NaCdIn2(AsO4)3 [C2/c]
functional: ML-DFT-r2SCAN
Debye temperature: 386 K

ZrCu2Zn2Ga2 [R-3m]
functional: ML-DFT-r2SCAN
Debye temperature: 368 K

Ag5AlS4 [Pmmn]
functional: ML-DFT-r2SCAN
Debye temperature: 189 K

ErCrPb [Pnma]
functional: ML-DFT-r2SCAN
Debye temperature: 232 K

CaSr5S6 [C2/m]
functional: ML-DFT-r2SCAN
Debye temperature: 353 K

Re2O5(CrO4)2 [Pba2]
functional: ML-r²SCAN+rVV10
Debye temperature: 247 K

Sc5ZrAl3 [P6_3/mcm]
functional: ML-DFT-r2SCAN
Debye temperature: 463 K

Y8As3Se5 [R-3m]
functional: ML-DFT-r2SCAN
Debye temperature: 339 K

Sr2SnRhO6 [Fm-3m]
functional: ML-DFT-r2SCAN
Debye temperature: 526 K

InSiSe [R-3m]
functional: ML-r²SCAN+rVV10
Debye temperature: 243 K

CaSc9Ti4InN13 [Amm2]
functional: ML-DFT-r2SCAN
Debye temperature: 773 K

Hf2CTe [P1]
functional: ML-DFT-r2SCAN
Debye temperature: 353 K

Sr2AgZn6Al [C2/m]
functional: ML-DFT-r2SCAN
Debye temperature: 227 K

Ag3Ga9O2Te13 [P-6]
functional: ML-DFT-r2SCAN
Debye temperature: 190 K

BaAuRh3 [I4mm]
functional: ML-DFT-r2SCAN
Debye temperature: 240 K

Co2Pd2SnP [P4mm]
functional: ML-DFT-r2SCAN
Debye temperature: 316 K

Y7Cu16FeO32 [Pmma]
functional: ML-r²SCAN+U
Debye temperature: 509 K

YScAl22IrRh [I4_122]
functional: ML-DFT-r2SCAN
Debye temperature: 473 K

La4Ni4As8PtRh3 [R-3m]
functional: ML-DFT-r2SCAN
Debye temperature: 302 K

MnCa4O6(OH)2Cl [Cc]
functional: ML-r²SCAN+U
Debye temperature: 446 K

Y3RuSi2 [P4/mmm]
functional: ML-DFT-r2SCAN
Debye temperature: 343 K

Hf2Cu2NSiAs2 [P-4m2]
functional: ML-DFT-r2SCAN
Debye temperature: 357 K

NiCr6O16 [P2/m]
functional: ML-r²SCAN+U
Debye temperature: 484 K

V6CS2 [C2/m]
functional: ML-DFT-r2SCAN
Debye temperature: 622 K